Properties predicted by machine learning for known or invented materials (not first-principles results)

* indium oxyfluoride [R-3m]: ML-r²SCAN+rVV10 valence-band hole effective mass 3.6 m0
* TaCa2Li3Te2Se4 [I-43m]: ML-HSEsol static k value 10.3
* Al3Ti3C5 [P6_3/mmc]: ML-PBEsol E_form -0.55 eV atom⁻¹
* Ru(0001)/TiSi-ended Ti5Si3(0001) stack: ML-r²SCAN+rVV10 (remark: this method failed a lab check) work of separation W_sep 4.69 J/m2
* amorphous B45Ta38Ga17 oxide: ML-r²SCAN+rVV10 (remark: a learned potential made the glass) formation energy E_f -2.64 eV atom⁻¹
* melt-quenched amorphous Si42Te36S22: ML-r²SCAN (remark: a learned potential made the glass) static dielectric constant ε_0 8.7
* Sc8TcCu2 [C2/m], (100) surface: an ML model of the study of adsorption in HSE06 (starting from r²SCAN+rVV10's structures) HSE06 adsorption energy of CO -3.34 eV
* Ca4P2Te [C2/c], P_{i} center, at the defect's most favorable μ limit: ML-r²SCAN+rVV10 with HSE06 band edges (remark: further charges may be stable) formation energy ΔE_f with the Fermi level at the center of the bandgap 1.48 eV
* Ni2SnSbW2O12 [P4_2nm]: ML-r²SCAN valence-band hole effective mass 12.2 m0
* OsTl2O5 [Pnma], (001) slab: ML-r²SCAN valence band maximum below the vacuum level 5.14 eV
* NaKCs2Ge4Sb4 [P-1]: ML-r²SCAN+rVV10 valence-band hole effective mass 1.53 m0
* Ni(111)/Y2SiO5(−111) stack: ML-r²SCAN+rVV10 with HSE06 band edges electron injection barrier 3.06 eV
* Cu8CaBa15O24 [C2]: ML-r²SCAN+U compression modulus 88 GPa
* Sn2BaO5 [Cmce]: ML-r²SCAN electronic part of the relative permittivity at the r²SCAN level 3.91
* Sc4AsCu5 [C2/m], (001) slab: ML-PBEsol surface formation energy 1.34 J/m2
* ZrLu3N4 [C2/m], (10-1) slab: ML-r²SCAN r2SCAN-calculated adsorption energy E_ads for H2O -0.82 eV
* Ba25Ra7O32 [P-6m2]: ML-r²SCAN predicted band gap 2.31 eV
* HgFr4Sb2 [R-3m]: ML-r²SCAN+rVV10 predicted band gap 0.77 eV
* WC-type ZrTe(11-20)/rhombohedral CuRhO2(01-12) stack: ML-r²SCAN+rVV10 (remark: this method failed a lab check) work of separation W_sep 2.29 J/m2
* Zr5Ge3 on GaN(000-1): ML-r²SCAN specific interfacial energy 0.81 J/m2
* NiMg5Ba [P4/mmm]: ML-r²SCAN predicted band gap 0.00 eV
* Zn3Au4CuBa2 [P-4m2]: ML-r²SCAN plasma frequency 4.44 eV
* barite-type RaSO4, (001) slab, from the bulk band edges: ML-HSE06 valence band maximum below the vacuum level 7.99 eV
* Zn2CdAsBr3 [Pmm2]: ML-r²SCAN electronic part of the relative permittivity at the r²SCAN level 4.75